These calculated values have been blurred a little, so none is exact

We ran approximate HSE06 on Si on Hf's site next to a vacancy of Hf in ferroelectric orthorhombic HfO2 (remark: the host may rearrange around Si_Hf–v_Hf(-2); v_Hf can rearrange into a lower defect) and found that its binding energy for Si_Hf(0) + v_Hf(-2) → Si_Hf–v_Hf(-2) is 1.02 eV.
We ran approximate HSE06 on the 1NN complex of Al substituting for Zr with La substituting for Hf in Hf0.5Zr0.5O2 in hafnia's polar orthorhombic form, with Hf and Zr in alternate (001) planes (remark: the host may rearrange around Al_Zr–La_Hf(0)) and found that its binding energy (positive if they attract) (between neutral defects) is 1.08 eV.